These calculated values have been blurred a little, so none is exact

A gold–fluorine defect pair (Au_Si–F_i) in diamond cubic Si was studied in approximate DFT-HSE06, where its E(+/2+) - E_VBM equals -0.45 eV.
Within approximate DFT-HSE06, a vacancy–hydrogen defect pair (Vac_N–H_i) in beta-Si3N4 [P63/m, No. 176] is found to have a pairing energy for Vac_N^{2-} + H_i^{-} → (Vac_N–H_i)^{3-} (> 0 is attractive) of 0.14 eV.